Machine-learning estimates for possibly hypothetical materials.

ML-DD-r2SCANH with spin-orbit coupling gives C3H5N4NaO6 [#14] a predicted E_g of 6.07 eV.
ML-r²SCAN predicts that an Er2Pt/InAlAs2 (110) Schottky junction has an energy per unit interface area of -0.73 J/m2.
an ML model of a dielectric-dependent hybrid+SOC gives the β-Al0.75In0.5Ga0.75O3/β-Ga2O3 heterojunction (substrate: β-Al0.5In0.25Ga1.25O3(010)) (remark: this method failed a lab check) a valence-band edge of β-Al0.75In0.5Ga0.75O3 above that of β-Ga2O3 of 0.04 eV.
ML-r2SCAN+rVV10 with HSE06 band edges predicts that I41md NbP(001) on P4/nmm BiOI(001) (remark: this method failed a lab check) has an n-type barrier height of -0.49 eV.
ML-r²SCAN gives Ti2Nb3Al [P-3m1] a G of 45.4 GPa.
ML-r²SCAN gives the crystalline Mo3TaC4–a-HfSiO4 interface (remark: a learned potential made the glass; this method failed a lab check) a Φ_m,eff of 4.53 eV.
ML-r2SCAN+rVV10 gives Fm-3m CsH(100) on R-3m SiP2Bi4(0001) (remark: this method failed a lab check) an interface separation energy of 0.25 J/m2.
ML-r2SCAN+rVV10 gives a-(SiO2)0.66(CaO)0.34 (remark: a learned potential made the glass) a dens. of 2.63 g/cc.